Machine-learning estimates, not calculations

[estimated r2SCAN+rVV10] Cu(110)/SiTe2(01-11): work of separation = 1.89 J/m²
[estimated r2SCAN+rVV10] Mo3Al2C(100)/Sr3SiO(010) (remark: this method failed a lab check: work of separation): work of separation = 2.16 J/m²
[estimated r2SCAN+rVV10] monoclinic MoO2(10-1)/Nb4AlC3(0001): work of separation = 3.64 J/m²
[estimated r2SCAN+rVV10] TmTl(111)/Gd2BiO2(101): work of separation = 1.86 J/m²
[estimated r2SCAN+rVV10] NaF(100)/monoclinic Ga2O3(100): work of separation = 0.38 J/m²
[estimated r2SCAN+rVV10] Pm-3m LuPd(100) on Pm-3m ScAl3(111): work of separation = 2.89 J/m²
[estimated r2SCAN+rVV10] Pd3Sn(111)/Pd5B2(100): work of separation = 2.93 J/m²
[estimated r2SCAN+rVV10] TiAlN2(110) [rock salt (100)]/RuO2(100): work of separation = 2.78 J/m²